Compound; Symmetry; Method; Result
Cs3Co(TaO3)Cl4; Pnma; ML-r²SCAN+U shifted to the HSE06 gap; direct absorption at 589 nm 0.0 per μm
LaZn₄; I4/mmm; ML-r²SCAN; wavelength (dip in reflectance) 564 nm